Calculated results with some random noise added

We ran approximate HSE06 on N on O's site next to Si on La's site in A-type La2O3 (remark: N_O–Si_La(+5) may not be converged; N_O(+4) may not be converged) and found that its binding energy (positive if they attract) (N_O(+4) + Si_La(+1) → N_O–Si_La(+5)) is 0.98 eV.
When N on O's site next to Ta on Sn's site in rutile SnO2 is calculated with approximate HSE06, the binding energy (attraction positive) for N_O(0) + Ta_Sn(+1) → N_O–Ta_Sn(+1) is 0.12 eV.
When a nearest-neighbor pair of a Sb vacancy and a Si_Sb substitution in zinc-blende GaSb is calculated with approximate HSE06 (remark: Si_Sb–v_Sb can rearrange into a lower defect; v_Sb can rearrange into a lower defect), the neutral complex dissociation energy is 1.24 eV.
When Mg on Hf's site next to N on O's site in HfO2 (Pca21) is calculated with approximate HSE06 (remark: the host may rearrange around Mg_Hf–N_O(0)), the binding energy (positive if they attract) (Mg_Hf(-2) + N_O(+2) → Mg_Hf–N_O(0)) is 1.66 eV.